Estimated by a model fitted to DFT

Calculations on ScAlCO(01-12) (R-3m) on top of Ca2GeO4(100) (Pnma) with ML-predicted r2SCAN+rVV10 yield a work of separation of 1.06 J/m^2.

With ML-predicted r2SCAN+rVV10, we obtain for Pt(111) (Fm-3m) on top of Li3NbO4(110) (I-43m) (remark: this method failed a lab check: work of separation) a work of separation of 0.98 J/m^2.

With ML-predicted r2SCAN+rVV10, we obtain for TbN(100) (Fm-3m) on top of CoAsS(010) (Pca2_1) a work of separation of 1.18 J/m^2.

Calculations on Fm-3m Co2FeAl(111) on P21/m NbSe3(10-1) with ML-predicted r2SCAN+rVV10 yield a work of separation of 1.79 J/m^2.

With ML-predicted r2SCAN+rVV10, we obtain for ScTe(10-13) (P6_3/mmc) on top of LaGa2(10-11) (P6/mmm) a work of separation of 1.75 J/m^2.

With ML-predicted r2SCAN+rVV10, we obtain for PbO(100) (Pbcm) on top of Sr4P2O(101) (I4/mmm) a work of separation of 0.55 J/m^2.

Calculations on Fd-3m ZrW2(110) on Fm-3m LaMg3(110) with ML-predicted r2SCAN+rVV10 yield a work of separation of 3.25 J/m^2.

Calculations on NbP(001) (I4_1md) on top of Rh2O3(100) (Pbcn) with ML-predicted r2SCAN+rVV10 (remark: this method failed a lab check: work of separation) yield a work of separation of 4.52 J/m^2.

With ML-predicted r2SCAN+rVV10, we obtain for Ti3InN(100) (Pm-3m) on top of LiH(100) (Fm-3m) (remark: this method failed a lab check: work of separation) a work of separation of 1.83 J/m^2.

With ML-predicted r2SCAN+rVV10, we obtain for Cu(001)/zircon-structured YVO4(110) (remark: this method failed a lab check: a work of adhesion's change between two substrates) a work of separation of 0.85 J/m^2.

Calculations on Hf3Al3C5(0001) (P6_3/mmc) on top of BaTiO3(110) (P4mm) with ML-predicted r2SCAN+rVV10 (remark: this method failed a lab check: work of separation) yield a work of separation of 2.19 J/m^2.

With ML-predicted r2SCAN+rVV10, we obtain for ZrO2(101) (P4_2/nmc) on top of BiPO4(10-10) (P3_121) a work of separation of 1.32 J/m^2.

Calculations on Mn3Ga(001) (I4/mmm) on top of Gd3GaO6(110) (Cmc2_1) with ML-predicted r2SCAN+rVV10 (remark: this method failed a lab check: work of separation) yield a work of separation of 1.53 J/m^2.

Calculations on P63/mmc Ti2InN(0001) on Fm-3m Li3Sb(111) with ML-predicted r2SCAN+rVV10 (remark: this method failed a lab check: work of separation) yield a work of separation of 1.59 J/m^2.

With ML-predicted r2SCAN+rVV10, we obtain for Cu(111) (Fm-3m) on top of PdCu3(100) (Pm-3m) a work of separation of 3.4 J/m^2.

Calculations on NbGe2(0001) (P6_222) on top of TiB2(10-12) (P6/mmm) with ML-predicted r2SCAN+rVV10 yield a work of separation of 3.4 J/m^2.

With ML-predicted r2SCAN+rVV10, we obtain for P4/mmm CoPt(100) on F-43m Li2AgSb(110) (remark: this method failed a lab check: work of separation) a work of separation of 2.56 J/m^2.

With ML-predicted r2SCAN+rVV10, we obtain for ZrRh3(100) (Pm-3m) on top of NiB(110) (Cmcm) a work of separation of 4.03 J/m^2.

Calculations on Cu(100) (Fm-3m) on top of FeNi3(111) (Pm-3m) with ML-predicted r2SCAN+rVV10 yield a work of separation of 3.72 J/m^2.

With ML-predicted r2SCAN+rVV10, we obtain for ScTe(10-11) (P6_3/mmc) on top of Ni3C(11-23) (R-3c) a work of separation of 3.12 J/m^2.

With ML-predicted r2SCAN+rVV10, we obtain for Sr(0001) (P6_3/mmc) on top of As(0001) (R-3m) a work of separation of 1.04 J/m^2.

Calculations on TmIn3(111) (Pm-3m) on top of Zr3Te(101) (I-4) with ML-predicted r2SCAN+rVV10 yield a work of separation of 2.12 J/m^2.

Calculations on RbAlF4(001) (P4/mbm) on top of HfO2(001) (P4_2/nmc) with ML-predicted r2SCAN+rVV10 yield a work of separation of 0.14 J/m^2.

With ML-predicted r2SCAN+rVV10, we obtain for Zn(0001)/HfO2(110) (polar orthorhombic hafnia type) (remark: this method failed a lab check: a work of adhesion's change between two substrates) a work of separation of 1.04 J/m^2.